For hafnium sulfate, the room-temperature ML-estimated θ_D is 330 kelvins.